These calculated values have been blurred a little, so none is exact

According to approximate HSE06, Ti at the Zr position next to Sr at the Zr position (Ti_{Zr}–Sr_{Zr}) in monoclinic zirconia has a triple acceptor level (2−/3−) above E_v of 4.92 eV.